Estimates, from a fitted model

Columns: ML-estimated energy gap [eV]; ML-estimated Debye temperature [kelvins]
Rb$_2$CdSnSe$_4$: 2.25, 160
AlCoO3: 2.43, 740
Ca$_2$GeBi$_2$O$_7$: 3.26, 320
Ge$_2$CN$_{1.98}$Br$_{0.02}$O$_3$: 4.86, 320
NaTi$_{1.9}$Ge$_{0.1}$BiO$_6$: 3.36, 420
Mg$_2$OsO$_6$: 1.60, 520
Bi2S2.7Se0.3: 0.99, 190
Mg$_{0.9}$Mn$_{0.1}$S: 3.93, 490